Surrogate-model predictions

| formula | symmetry | system | functional | result |
|---|---|---|---|---|
| wurtzite ZnO | - | C_int^0 | surrogate r2SCAN | migration barrier 1.76 eV |
| ZnSe | F-43m | Mo on the Zn site paired with a Zn vacancy carrying total charge -2, zinc-blende | ML-r2SCAN | migration barrier 1.53 eV |
| quartz-type GeO2 | - | Sb(i) in charge state -1 | ML-estimated r2SCAN | migration enthalpy 1.07 eV |
| InGaAs2 | P-4m2 | migration of interstitial palladium, ordered zinc-blende, charge +1 | ML-estimated HSE06 | diffusion barrier 0.3 eV |
| zinc-blende GaP | - | 0 state of Si in interstitial configuration | surrogate HSE06 | migration energy 0.78 eV |
| ZnTe | - | Mo on interstitial sites with charge 0, zinc-blende | estimated HSE06 | activation energy for migration 1.07 eV |
| bulk 2H-WSe2 | - | Cd on interstitial sites with charge 0 | surrogate r2SCAN | migration enthalpy 1.2 eV |
| SiO2 | - | I on O moving with a neighbouring V_O, q = +3, α-quartz | surrogate r2SCAN | migration enthalpy 3.79 eV |
| β-Si3N4 | - | substitutional P on the N sublattice diffusing with a N vacancy in charge state -1 | ML-estimated HSE06 | energy barrier for diffusion (excluding formation) 4.97 eV |
| SiC | - | interstitial I with charge +1, 4H | ML-estimated r2SCAN | migration barrier 1.91 eV |
| zinc-blende BAs | - | interstitial Br [-1] | surrogate HSE06 | rate-limiting migration barrier 1.61 eV |
| BN | - | La_i(+3), zinc-blende | ML-r2SCAN | energy barrier for diffusion (excluding formation) 2.88 eV |
| TiO2 | P42/mnm | Co_int in the +2 charge state, rutile | ML-estimated r2SCAN | hopping barrier for long-range diffusion 0.91 eV |
| Sc2O3 | Ia-3 | vacancy-mediated arsenic diffusion, bixbyite, on O's site, paired with a vacancy of O, charge -1 | surrogate r2SCAN | migration barrier 3.19 eV |
| WC-type TaN | - | vacancy-assisted Fe on N sites (with V_N) | ML-predicted r2SCAN | kinetic barrier to long-range diffusion 4.83 eV |
| AlAs | F-43m | vacancy-mediated Ta_Al (V_Al partner) [-1], zinc-blende | ML-estimated r2SCAN | energy barrier for diffusion (excluding formation) 2.06 eV |
| wurtzite AlN | - | interstitially diffusing Sb, q = +3 | ML-r2SCAN | migration barrier 2.13 eV |
| WS2 | P63/mmc | mobile interstitial Ta carrying total charge 0, bulk 2H | ML-estimated r2SCAN | activation energy for migration 1.6 eV |
| Al2O3 | C2/m | interstitially diffusing Fe with charge 0, θ-phase | ML-predicted HSE06 | migration enthalpy 0.27 eV |
| β-Ga2O3 | - | -1 state of N on interstitial sites | ML-predicted r2SCAN | migration barrier 1.4 eV |
| CoSi2 | - | interstitial He atom, fluorite-type | ML-estimated r2SCAN | migration barrier 0.34 eV |
| fcc Ir | - | vacancy-assisted S on Ir sites (with V_Ir) | estimated r2SCAN | kinetic barrier to long-range diffusion 1.72 eV |
| zinc-blende GaAs | - | Zr_int [+4] | surrogate r2SCAN | migration barrier 2.06 eV |
| Y3Al5O12 | Ia-3d | migration of interstitial tellurium, garnet, charge 0 | estimated HSE06 | kinetic barrier to long-range diffusion 0.74 eV |